- Rb₃Cs₂AtO₆ in #12: ML-r²SCAN elastic shear modulus 16.9 GPa
- ZrGe₇ in #51: ML-r2SCAN+rVV10 estimated bandgap 0.00 eV
- monolayer phosphorene on Ti3C2Cl2: ML-r2SCAN+rVV10 with HSE06 band edges (remark: this method failed a lab check) barrier height ΦBn 0.72 eV
- Tl₂TiSb₂O₆ in #166: ML-r2SCAN+rVV10 average electron effective mass 0.63 m_e
- Ba2La2Zn6GePd in P312: ML-r2SCAN+rVV10 bulk modulus B0 49.8 GPa
- AuIn₂ on top of diamond(110): ML-r²SCAN interfacial energy per unit area (γ_int) 4.50 J/m^2
- Ga₂AlPt₃ in #65: ML-r²SCAN estimated bandgap 0.00 eV
- Mn in #213, dilute limit of W doping: ML-r²SCAN heat of solution ΔH_sol from the pure element 0.62 eV
- Ga2SiS in I-42d, interstitial Si: ML-r2SCAN with HSE06 band edges (remark: further charges may be stable) (+/0) donor level above the valence band 0.98 eV
- amorphous W61Mo29Ta10 oxide: ML-r²SCAN (remark: a learned potential made the glass) static dielectric constant ε0 12.2
- CeSrO₃ in #167: ML-r2SCAN+U formation energy per atom -3.46 eV atom⁻¹
- YTmSnTe4 in C2/c: ML-r2SCAN+rVV10 static εr 31.6
- Sc5As2S in Pnma: ML-r²SCAN bare plasma frequency ωpl 1.75 eV
- oxygen in aluminum at 800 K: ML-r²SCAN segregation free energy at grain boundaries (ΔF_seg) -0.30 eV
- amorphous Sn₀.₃₉Ga₀.₃Zn₀.₁₉In₀.₁₂O₁.₆: ML-r²SCAN (remark: a learned potential made the glass) static dielectric constant ε0 14.0
- Sb(0001)/delafossite-type PdCoO₂(011̄2) interface: ML-r2SCAN+rVV10 (remark: this method failed a lab check) interface separation energy 0.84 J/m^2